Estimated by a model fitted to DFT

We ran ML-predicted r2SCAN+rVV10 on hexagonal Ti₃Se₄ (10-10) on an orthorhombic P₂O₅ (100) substrate (remark: this method failed a lab check: work of separation) and found that its work of separation is 0.77 J/m².
We ran ML-predicted r2SCAN+rVV10 on hexagonal SrPd₅ (10-10) on a SnSe (100) [Pnma] substrate (remark: this method failed a lab check: work of separation) and found that its work of separation is 1.9 J/m².
We ran ML-predicted r2SCAN+rVV10 on P213 PdGa(111) on Cmcm Nb2B3(010) and found that its work of separation is 4.1 J/m².
When tetragonal AgLaOS (001) on a cubic RbF (100) substrate is calculated with ML-predicted r2SCAN+rVV10, the work of separation is 0.78 J/m².
When L12 ScRh₃ (100) on a cubic KMgF₃ (100) substrate is calculated with ML-predicted r2SCAN+rVV10 (remark: this method failed a lab check: work of separation), the work of separation is 1.01 J/m².
We ran ML-predicted r2SCAN+rVV10 on D0a TaNi₃ (001) on a hexagonal Hf₂S (0001) substrate and found that its work of separation is 4.69 J/m².
When monoclinic Hf₂Te (001) on a rhombohedral SnSb₂Te₄ (0001) substrate is calculated with ML-predicted r2SCAN+rVV10 (remark: this method failed a lab check: work of separation), the work of separation is 0.67 J/m².
We ran ML-predicted r2SCAN+rVV10 on P21/c NdPO4(001) on I-42d CuAlS2(101) and found that its work of separation is 0.8 J/m².
We ran ML-predicted r2SCAN+rVV10 on Fm-3m CaO(100) on Ibam SiS2(010) and found that its work of separation is 0.22 J/m².
We ran ML-predicted r2SCAN+rVV10 on the La (111)–LaInO₃ (001) interface (remark: this method failed a lab check: a work of adhesion's change between two substrates) and found that its work of separation is 3.04 J/m².
When Fm-3m LuS(100) on Pm-3m TmAu(110) is calculated with ML-predicted r2SCAN+rVV10, the work of separation is 1.58 J/m².
When the Au (001)–CeO₂ (111) interface is calculated with ML-predicted r2SCAN+rVV10 (remark: this method failed a lab check: a work of adhesion's change between two substrates), the work of separation is 0.82 J/m².